AlLi2CoF8 (space group C2/m, monoclinic) | ML-HSE | electronic contribution to the dielectric constant: 2.20
a-As-Te-Ga (25 at.% Te and 16 at.% Ga, balance As) | ML-r2SCAN+rVV10 (remark: a learned potential made the glass) | density: 5.12 g/cm^3
Mn6Ir3Rh2Au (space group P4/mmm) | ML-r²SCAN | G-modulus: 98 GPa
Nb8Ti16N3 (space group Cmmm, orthorhombic), (130) face | ML-r²SCAN | specific surface energy: 2.21 J m-2
a-In27.4B10.3Si5.1O38.4N18.9 | ML-r²SCAN (remark: a learned potential made the glass) | static relative permittivity: 15.1
Ta2B contact to InAs(100) | ML-r²SCAN | interfacial energy per unit area (γ_int): 1.15 J m-2
Pt3Nb2S8 (space group Pbam, orthorhombic), Se_S, in the growth that favours it most | ML-r2SCAN with HSE06 band edges (remark: further charges may be stable) | formation energy with the Fermi level at midgap: 0.03 eV
GeNb2Mo2S8 (space group C2/m, monoclinic) | ML-r²SCAN | bulk modulus K: 68 GPa
a-ITZO (Zn:In:Sn = 41:33:26) | ML-r2SCAN+rVV10 (remark: a learned potential made the glass) | density: 6.41 g/cm^3
amorphous niobium germanium oxide (Nb0.67Ge0.33O2.335) | ML-r2SCAN+rVV10 (remark: a learned potential made the glass) | elastic modulus (E): 59 GPa
hexagonal Tc(0001)/rhombohedral InGaZnO4(11-20) interface | ML-r2SCAN+rVV10 (remark: this method failed a lab check) | work of separation (WoS): 1.98 J m-2
junction between In0.3125Ga0.6875As and GaAs0.75Sb0.25, pseudomorphic on InP(110) | ML-HSE06 + spin-orbit coupling (remark: this method failed a lab check) | conduction band discontinuity ΔEc (positive if higher in GaAs0.75Sb0.25): 0.21 eV
a-Hf32.9Nb3Al1.9O34.2N28 | ML-r2SCAN+rVV10 (remark: a learned potential made the glass) | formation energy: -2.71 eV/atom
MgRa2Se3 (space group Pnma, orthorhombic) | ML-r2SCAN+rVV10 | electron effective mass m*: 0.40 m₀
LaS contact to O-terminated diamond(110) | ML-r2SCAN with HSE06 band edges (remark: this method failed a lab check) | electron injection barrier: 3.31 eV
cubic Pt(111)/cubic NdSb(100) interface | ML-r2SCAN+rVV10 (remark: this method failed a lab check) | work of separation (WoS): 2.76 J m-2